{"compound": "P63/mmc Dy(10-10) on Fm-3m PbSe(100)", "method": "ML-r2SCAN+rVV10", "remark": "this method failed a lab check", "ideal work of separation (W_sep) [J/m²]": 2.13}
{"compound": "film of cubic Cs2GeF6(111) on orthorhombic CuTe(001)", "method": "ML-r2SCAN+rVV10", "remark": "this method failed a lab check", "ideal work of separation (W_sep) [J/m²]": 0.20}
{"compound": "F-43m AlAs(110) on P4/mbm Mo3B2(201)", "method": "ML-r2SCAN+rVV10", "remark": "this method failed a lab check", "ideal work of separation (W_sep) [J/m²]": 2.19}
{"compound": "film of cubic Ta3Al2C(100) on cubic InSb(110)", "method": "ML-r2SCAN+rVV10", "remark": "this method failed a lab check", "ideal work of separation (W_sep) [J/m²]": 1.95}
{"compound": "film of body-centered tetragonal In(101) on cubic LaSe(100)", "method": "ML-r2SCAN+rVV10", "remark": "this method failed a lab check", "ideal work of separation (W_sep) [J/m²]": 1.14}
{"compound": "film of anti-ThCr2Si2-type Gd2BiO2(101) on cubic GaP(110)", "method": "ML-r2SCAN+rVV10", "remark": "this method failed a lab check", "ideal work of separation (W_sep) [J/m²]": 0.93}
{"compound": "film of tetragonal NbAs(101) on hexagonal InN(11-20)", "method": "ML-r2SCAN+rVV10", "remark": "this method failed a lab check", "ideal work of separation (W_sep) [J/m²]": 2.29}
{"compound": "P63/mmc Zr(0001) on P21/m TiS3(001)", "method": "ML-r2SCAN+rVV10", "remark": "this method failed a lab check", "ideal work of separation (W_sep) [J/m²]": 3.95}
{"compound": "R-3m Y2C(0001) on P42/mnm GeO2(100)", "method": "ML-r2SCAN+rVV10", "remark": "this method failed a lab check", "ideal work of separation (W_sep) [J/m²]": 4.28}
{"compound": "film of bcc Mo(100) on monoclinic CuNbO3(021)", "method": "ML-r2SCAN+rVV10", "remark": "this method failed a lab check", "ideal work of separation (W_sep) [J/m²]": 2.92}
{"compound": "film of rhombohedral InF3(01-12) on HgO(11-20) (P63mc)", "method": "ML-r2SCAN+rVV10", "remark": "this method failed a lab check", "ideal work of separation (W_sep) [J/m²]": 0.87}
{"compound": "I-42m Ag2BaGeS4(001) on F-43m CdSe(110)", "method": "ML-r2SCAN+rVV10", "remark": "this method failed a lab check", "ideal work of separation (W_sep) [J/m²]": 0.48}